crystal  space group  method  remark  theoretical minimum κL [W/(m·K)]
La4Bi2PN2  C2/m  ML-r2SCAN+rVV10  probably metallic, and in good metals electrons carry most of the heat  0.39
ordered Sr2.5Ca0.5AlO4F  #42  ML-DFT (r2SCAN)  -  1.3
GaCrAl2LaSbS9  #2  ML-r2SCAN+rVV10  -  0.71
intermetallic Ta3Cr8Sn6Mo6  #148  ML-DFT (r2SCAN)  probably metallic, and in good metals electrons carry most of the heat  0.9
MnSb2S4  #12  ML-r2SCAN+rVV10  -  0.45
PrAgSn2S4 (praseodymium silver tin sulfide)  #10  ML-r2SCAN+rVV10  -  0.58
ZnGeF6 (zinc hexafluorogermanate)  #14  ML-r2SCAN+U  -  1.1
Cu2AlTe3 (copper aluminum telluride)  #9  ML-r2SCAN+rVV10  probably metallic, and in good metals electrons carry most of the heat  0.47
Ag7Zn7BaRbP7N  #1  ML-DFT (r2SCAN)  probably metallic, and in good metals electrons carry most of the heat  0.66
SrPPdIn5  Imm2  ML-DFT (r2SCAN)  probably metallic, and in good metals electrons carry most of the heat  0.49
Zr3K3O (zirconium potassium oxide)  #227  ML-DFT (r2SCAN)  probably metallic, and in good metals electrons carry most of the heat  0.49
BGeSe2  #166  ML-r2SCAN+rVV10  probably metallic, and in good metals electrons carry most of the heat  0.59
Te2S3  #9  ML-DFT (r2SCAN)  -  0.29
FeMnO2  R-3m  ML-r2SCAN+U  -  1.5
MnRh2Se4 (manganese rhodium selenide)  #12  ML-r2SCAN+rVV10  -  0.67
Cr2TiSi2C  #123  ML-DFT (r2SCAN)  probably metallic, and in good metals electrons carry most of the heat  1.9
MgPd2Ru3  P4/mmm  ML-DFT (r2SCAN)  probably metallic, and in good metals electrons carry most of the heat  1.1
Sr2SnGe2 (strontium tin germanide)  #65  ML-DFT (r2SCAN)  probably metallic, and in good metals electrons carry most of the heat  0.51
Nd9Gd4As3S17Cl14  Cc  ML-DFT (r2SCAN)  -  0.53
In2Sr6OBr  #225  ML-r2SCAN+rVV10  probably metallic, and in good metals electrons carry most of the heat  0.43
intermetallic Hf2IrIn3  #194  ML-DFT (r2SCAN)  probably metallic, and in good metals electrons carry most of the heat  0.61
intermetallic AuZnLa4  #123  ML-DFT (r2SCAN)  probably metallic, and in good metals electrons carry most of the heat  0.36
Ag2MnIrS4  I-42m  ML-DFT (r2SCAN)  probably metallic, and in good metals electrons carry most of the heat  0.50
intermetallic Ce3Nb3In2Sn  #8  ML-DFT (r2SCAN)  probably metallic, and in good metals electrons carry most of the heat  0.52
La5Ni4Ga  P4/mmm  ML-DFT (r2SCAN)  probably metallic, and in good metals electrons carry most of the heat  0.46
ScZnAlGe2 (scandium zinc aluminum germanide)  #156  ML-DFT (r2SCAN)  probably metallic, and in good metals electrons carry most of the heat  0.9
Cd3NaPO6  #167  ML-DFT (r2SCAN)  -  1.2
CoMg2SbO6  #146  ML-r2SCAN+U  -  2.0
Pd7Os3Sn4Mn3Tb2  #25  ML-DFT (r2SCAN)  probably metallic, and in good metals electrons carry most of the heat  0.72
Rh2Ag3TlLi2F12  #225  ML-DFT (r2SCAN)  -  0.76
intermetallic La2Zn4CuAu  #38  ML-DFT (r2SCAN)  probably metallic, and in good metals electrons carry most of the heat  0.54
La2MoTlSi2 (lanthanum molybdenum thallium silicide)  #115  ML-DFT (r2SCAN)  probably metallic, and in good metals electrons carry most of the heat  0.56